Surrogate-model predictions

We ran surrogate r²SCAN+rVV10 on rhombohedral NaHF2(11-20) grown on orthorhombic Ag2BaSnSe4(001) and found that its work of separation is 0.32 J/m^2. We ran surrogate r²SCAN+rVV10 on I4/mmm Ba4Sb2O(001) on Fm-3m MgSe(100) and found that its work of separation is 0.54 J/m^2. When Pm-3m SrTl(100) on I41/a BaMoO4(101) is calculated with surrogate r²SCAN+rVV10 (remark: this method failed a lab check: work of separation), the work of separation is 0.88 J/m^2. We ran surrogate r²SCAN+rVV10 on a film of Sr(111) on Ti-terminated Ti3AlC2(0001) (remark: this method has passed no lab check, and failed one on pairs that react) and found that its work of separation is 1.79 J/m^2. When a film of In(101) on Nb2O5(111) is calculated with surrogate r²SCAN+rVV10 (remark: this method failed a lab check: a work of adhesion's change between two substrates), the work of separation is 0.53 J/m^2. We ran surrogate r²SCAN+rVV10 on rhombohedral NiCl2(0001) grown on cubic CaF2(110) and found that its work of separation is 0.24 J/m^2. We ran surrogate r²SCAN+rVV10 on cubic ScPdSb(110) grown on cubic DyNiSb(110) and found that its work of separation is 2.76 J/m^2. We ran surrogate r²SCAN+rVV10 on rhombohedral Pt2Te3(0001) grown on rhombohedral RbTmS2(0001) (remark: this method failed a lab check: work of separation) and found that its work of separation is 0.29 J/m^2. We ran surrogate r²SCAN+rVV10 on TiO2(110) [P42/mnm] grown on tetragonal ZnSnP2(101) and found that its work of separation is 0.69 J/m^2. We ran surrogate r²SCAN+rVV10 on cubic Fe3Si(100) grown on orthorhombic In4Se3(010) (remark: this method failed a lab check: work of separation) and found that its work of separation is 1.62 J/m^2. When orthorhombic Sr3Sn2O7(100) grown on cubic SrF2(110) is calculated with surrogate r²SCAN+rVV10, the work of separation is 0.61 J/m^2. We ran surrogate r²SCAN+rVV10 on rhombohedral Ga2O3(01-12) grown on tetragonal HfO2(100) and found that its work of separation is 2 J/m^2. When a film of Cu(001) on C-terminated Ti3AlC(111) is calculated with surrogate r²SCAN+rVV10 (remark: this method has passed no lab check, and failed one on pairs that react), the work of separation is 3.48 J/m^2. When rhombohedral RbHoSe2(10-11) grown on trigonal CaMg2Bi2(0001) is calculated with surrogate r²SCAN+rVV10, the work of separation is 0.51 J/m^2. We ran surrogate r²SCAN+rVV10 on tetragonal TiAl(001) grown on tetragonal ZrAl3(001) and found that its work of separation is 5.03 J/m^2. When rhombohedral LiPb(11-20) grown on cubic Ni(100) is calculated with surrogate r²SCAN+rVV10, the work of separation is 2.49 J/m^2.